According to ML-DFT (r2SCAN), monoclinic Be2RbF5 (C2) has a predicted lowest direct bandgap of 8.24 eV.

At the ML-hybrid DFT (HSE06) level, monoclinic KFrSiS3 (C2/m) shows a predicted lowest direct bandgap of 3.94 eV.

According to ML-hybrid DFT (HSE06), Rb3AuCl2 (P-1) has a predicted lowest direct bandgap of 3.50 eV.

At the ML-DFT (r2SCAN) level, trigonal LiKSO4 shows a predicted lowest direct bandgap of 6.12 eV.

At the ML-r2SCAN+U level, monoclinic U2CaSrO8 (P2/m) shows a predicted lowest direct bandgap of 2.28 eV.

According to ML-r2SCAN+rVV10, RbLiSe (P4/nmm) has a predicted lowest direct bandgap of 2.98 eV.

According to ML-hybrid DFT (HSE06), orthorhombic IrPSe (Pca21) has a predicted lowest direct bandgap of 2.80 eV.

According to ML-DFT (r2SCAN), trigonal CuRbTeO6 (P312) has a predicted lowest direct bandgap of 1.35 eV.